Surrogate-model predictions

crystal, theory, remark, interfacial work of separation [J m⁻²]
Cmc2₁ Mg₂PN₃(100) covered by P6̄m2 WN(101̄2), ML-estimated r²SCAN+rVV10, this method failed a lab check: work of separation, 2.58
F4̄3m CdS(110) covered by Ama2 Sr₂SnS₄(010), ML-estimated r²SCAN+rVV10, -, 0.74
F4̄3m ZnSe(110) covered by R3̄m ScAlCO(101̄1), ML-estimated r²SCAN+rVV10, -, 0.95
Be(0001) coating on MoC(101̄0), ML-estimated r²SCAN+rVV10, "this method has passed no lab check, and failed one on pairs that react", 4.48
I4/mmm Ca₄As₂O(001) covered by P3̄m1 SnS₂(0001), ML-estimated r²SCAN+rVV10, -, 0.67
Fm3̄m ZrO₂(111) covered by Fd3̄m LiGa(111), ML-estimated r²SCAN+rVV10, this method failed a lab check: work of separation, 0.78
I-43d Cu15Si4(110) on P63/mmc Mo2GaC(10-12), ML-estimated r²SCAN+rVV10, -, 3.37
F4̄3m BeS(110) covered by Fm3̄m Co₂FeAl(111), ML-estimated r²SCAN+rVV10, this method failed a lab check: work of separation, 1.32
R3̄m RbLuO₂(0001) covered by P6₃/mmc Ti₃AlC₂(0001), ML-estimated r²SCAN+rVV10, this method failed a lab check: work of separation, 0.51
Pmn2₁ Te₂SO₇(010) covered by Pm3̄m ScPt₃(100), ML-estimated r²SCAN+rVV10, this method failed a lab check: work of separation, 0.69
Fm3̄m RbBr(100) covered by P6/mmm MgB₂(101̄1), ML-estimated r²SCAN+rVV10, this method failed a lab check: work of separation, 0.37
P2₁3 RuSi(110) covered by I4/mmm Na₂HgO₂(110), ML-estimated r²SCAN+rVV10, -, 2.22
P63/mmc Be(10-10) on Pm-3m TiRe(111), ML-estimated r²SCAN+rVV10, -, 4.94
P3̄m1 BaMg₂P₂(101̄1) covered by Pm3̄m VTc(110), ML-estimated r²SCAN+rVV10, this method failed a lab check: work of separation, 1.7
P4₂/m PdS(001) covered by I4/mmm ZrAl₃(001), ML-estimated r²SCAN+rVV10, this method failed a lab check: work of separation, 2.73
R3̄m NaScO₂(101̄4) covered by Fm3̄m ZrN(100), ML-estimated r²SCAN+rVV10, this method failed a lab check: work of separation, 2.44
CuPd(110) coating on Ta₂C(0001), ML-estimated r²SCAN+rVV10, "this method has passed no lab check, and failed one on pairs that react", 4.95
P6̄2m SrP(101̄0) covered by I4₁/amd Sn(100), ML-estimated r²SCAN+rVV10, this method failed a lab check: work of separation, 1.19
R3m NiS(02-21) on I41/a BaWO4(001), ML-estimated r²SCAN+rVV10, this method failed a lab check: work of separation, 0.44
P3̄m1 Ho₂O₂Se(0001) covered by Pm3̄m TmIn₃(100), ML-estimated r²SCAN+rVV10, this method failed a lab check: work of separation, 1.2
I-42d MgGeP2(110) on P4/nmm PrOCl(001), ML-estimated r²SCAN+rVV10, -, 0.39
I4̄2d SiO₂(001) covered by Fm3̄m Co₂MnGe(111), ML-estimated r²SCAN+rVV10, this method failed a lab check: work of separation, 2.15
Cmcm ZrGe₂(021) covered by I4/mmm ZrAl₃(101), ML-estimated r²SCAN+rVV10, -, 2.73
Cmcm CaAg(111) covered by C2/m NbSb₂(001), ML-estimated r²SCAN+rVV10, -, 1.92
Fm3̄m TbTe(100) covered by Pm3̄m Ni₃Si(100), ML-estimated r²SCAN+rVV10, -, 2.57
I4/mcm RbN₃(112) covered by P6̄m2 MoC(101̄0), ML-estimated r²SCAN+rVV10, this method failed a lab check: work of separation, 0.65
Fd-3m Bi2Ru2O7(110) on F-43m VFeSb(110), ML-estimated r²SCAN+rVV10, this method failed a lab check: work of separation, 2.73
P3̄m1 BaMg₂Sb₂(101̄1) covered by Im3̄m Nb(100), ML-estimated r²SCAN+rVV10, this method failed a lab check: work of separation, 1.51
P63/mmc ScTe(10-10) on I4/mmm Pt2Si(101), ML-estimated r²SCAN+rVV10, -, 1.38
R3̄m La₂GeI₂(0001) covered by P3̄1c Ti₃O(0001), ML-estimated r²SCAN+rVV10, this method failed a lab check: work of separation, 0.82
P4/mmm Ba2Nb5O9(001) on P-3m1 La2O2S(0001), ML-estimated r²SCAN+rVV10, this method failed a lab check: work of separation, 1.03
Pm3̄m LaCd(111) covered by P6/mmm MgB₂(101̄0), ML-estimated r²SCAN+rVV10, -, 2.99